Crystal  Symmetry  Case  Method  Remark  Result
amorphous Zn77In23 oxide  -  -  ML-r2SCAN+rVV10  a learned potential made the glass  Young's modulus E 95 GPa
amorphous Si65Cr19Lu16 oxide  -  -  ML-r2SCAN with HSE06's shift  a learned potential made the glass; this method failed a lab check  estimated optical gap E_opt from Tauc extrapolation 4.37 eV
RbVPuS3  P2_1/m, no. 11  -  ML-r2SCAN+rVV10  -  ħω_p 0.49 eV
Sr4ScBr5Cl6  R-3m, no. 166  -  ML-r2SCAN+rVV10  -  effective mass of holes 2.22 m0
FeP4  P2_1/c, no. 14  N_{P}, defect formation energy minimized over growth conditions  ML-r2SCAN with HSE06 band edges  further charges may be stable  formation energy (E_F = E_g/2) 1.74 eV
Sr2TiO4  I4/mmm, no. 139  Cl_{O}  ML-HSE06 hybrid DFT  further charges may be stable  (1+/0) level relative to the valence band maximum 3.51 eV
Mn2Pd2AuF12  P-1, no. 2  -  ML-HSE06 hybrid DFT  -  estimated band gap E_g 1.49 eV
CsLiTeO4  P2_1/c, no. 14  -  ML-r2SCAN meta-GGA  -  effective mass of holes 12.5 m0
Mg6Te5S(10-1)  C2/m, no. 12  from the bulk band edges  ML-r2SCAN meta-GGA  -  IP 4.90 eV
Li3Y4AgSe8  R-3m, no. 166  V_{Se} (q = 0), μ_Se at the Se-rich limit  ML-r2SCAN meta-GGA  -  energy of formation 3.63 eV
C13H14Co  P4122  -  ML-r2SCAN meta-GGA  -  average electron effective mass 9.1 m0
P-3m1 Ti2O(01-11) on P-3m1 SnSe2(0001)  -  -  ML-r2SCAN+rVV10 with HSE06 band edges  this method failed a lab check  E_c − E_F at the interface 0.27 eV